Surrogate-model predictions

With ML-estimated HSE06, we obtain for an extra Li atom between lattice sites in the first coordination shell of Ca occupying one Si site in 4H-SiC (P63mc) (remark: shallow levels aren't counted) a E_C − ε(+1/0) of 2.61 eV.
With ML-HSE06, we obtain for the Be_Al-La_Al complex in α-Al2O3 (remark: shallow levels aren't counted) a ε(+2/+1) measured down from the conduction band edge of 7.6 eV.